At the ML-r2SCAN+rVV10 level, amorphous Ti55Al24La21 oxide (remark: a learned potential made the glass) shows a tensile modulus of 114 GPa.
At the ML-r2SCAN+rVV10 level, non-crystalline Ge7Se24Te63Zr6 (remark: a learned potential made the glass) shows a tensile modulus of 19.2 GPa.